Surrogate-model predictions

| Compound | Space group | System | Theory | Remark | Result |
|---|---|---|---|---|---|
| 4H-SiC | P63mc | Al on Si's site next to Ru on Si's site | estimated HSE | - | binding energy (positive if they attract) (Al_Si(-1) + Ru_Si(-1) → Al_Si–Ru_Si(-2)) -0.36 eV |
| monoclinic HfO2 | - | Cr–Cd complex (Cr_i–Cd_Hf) | estimated HSE | - | binding energy (positive if they attract) (Cd_Hf(0) + Cr_i(+3) → Cd_Hf–Cr_i(+3)) 1.6 eV |
| alpha-quartz O2Si | P3221, no. 154 | Mg–Br complex (MgSi–BrO) | ML-estimated HSE | shallow levels aren't counted | transition level above valence band (+1/0) 2.4 eV |
| α-Al2O3 | - | Se–Ge complex (SeO–GeAl) | estimated HSE | shallow levels aren't counted | transition level above valence band (+1/-1) 5.54 eV |